Estimates, from a fitted model

# ML-estimated hardness [GPa]; ML-estimated α_L [10⁻⁶/K]; ML-estimated heat conductivity [W/(m K)]; ML-estimated atomic volume [Å³]
ScB4Fe | 22, 8.4, 31, 8.66
W0.7Mo0.3C | 25, 4.3, 100, 10.34
S3O2 | 1.5, 29.6, 3.3, 21.1
Ba2Cu2ZrS5 | 2.5, 14.1, 0.9, 22.3
Y2.95Nd0.05Fe5O12 | 12, 8.1, 6.0, 11.85
Sr2ZnP2 | 4.2, 13.5, 2.1, 25.5
Ti0.05Pd0.95O2 | 10, 7.1, 19, 10.75
Zr2OC | 14, 8.5, 37, 12.60
ZrNbW | 5.6, 5.9, 27, 19.14
Bi2.82Pr0.1Pb0.02Te1.01Se1.73S0.32 | 0.9, 16.3, 0.43, 30.4
CuGe | 3.8, 16.4, 53, 15.12
CsY2HfSe4 | 3.1, 14.9, 2.4, 26.7
CrPtNiRu | 2.9, 10.1, 34, 13.06
ZnAsAgS3 | 1.9, 12.5, 0.65, 20.9
V2Co10As | 4.8, 11.7, 14, 11.37
Na4Er3Ag2As5 | 3.0, 17.2, 1.6, 22.7